Surrogate-model predictions

ML-HSE06 run on bixbyite Sc2O3, La_Sc substitutional defect with an empty O lattice site as its nearest neighbour finished: association energy for La_Sc(0) + v_O(+1) → La_Sc–v_O(+1) = 0.34 eV
ML-predicted HSE06 run on SiGe, ordered as zinc blende (the real alloy is random), nearest-neighbor pair of a S_Si substitution and substitutional Al on the Si sublattice finished: binding energy (positive if they attract) (Al_Si(-1) + S_Si(+1) → Al_Si–S_Si(0)) = 0.39 eV
estimated HSE06 run on 2H-WSe2 (P63/mmc), Ti on the W sublattice paired with Sr at a site normally held by W at nearest-neighbour distance finished: binding energy (positive if they attract) (Sr_W(-1) + Ti_W(-2) → Sr_W–Ti_W(-3)) = -0.21 eV
surrogate HSE06 run on θ-Al2O3 (C2/m), Li_Al-Ti_Al pair finished: binding energy (positive if they attract) (Fermi level at the valence band's top) = -0.22 eV
surrogate HSE06 run on ferroelectric orthorhombic HfO2, Fe_Hf-Co_i complex finished: binding energy evaluated at the host's own trapped hole's level = -0.07 eV
ML-predicted HSE06 run on rutile GeO2, one Mn atom in an interstitial position paired with a single F interstitial at nearest-neighbour distance finished: complex binding energy, F_i(-1) + Mn_i(+1) → F_i–Mn_i(0) = 1 eV
ML-predicted HSE06 run on α-quartz SiO2, Se_O-Na_i complex finished: pair binding energy (Se_O(0) + Na_i(+1) → Se_O–Na_i(+1)) = 0.03 eV
ML-estimated HSE06 run on α-GaN, nearest-neighbor pair of a H_i interstitial and barium on the gallium site finished: association energy for Ba_Ga(+1) + H_i(+1) → Ba_Ga–H_i(+2) = 0.55 eV
ML-predicted HSE06 run on 4H-SiC, Ga_Si-N_i complex finished: pair binding energy (Ga_Si(-1) + N_i(+1) → Ga_Si–N_i(0)) = 0.85 eV
estimated HSE06 run on β-Si3N4 (P63/m), 1NN complex of Ag at a site normally held by Si with Ta substituting for Si finished: reaction energy gain for Ag_Si(-1) + Ta_Si(+1) → Ag_Si–Ta_Si(0) = 1.18 eV
estimated HSE06 run on cubic BAs, V_As defect and Re occupying one B site on neighbouring sites finished: binding energy (positive if they attract) (Re_B(+1) + v_As(-1) → Re_B–v_As(0)) = 3.01 eV
surrogate HSE06 run on zircon-type HfSiO4, Al-on-Si substitution and a single Sc atom replacing Si side by side finished: energy released by the reaction Al_Si(-1) + Sc_Si(-1) → Al_Si–Sc_Si(-2) = -0.39 eV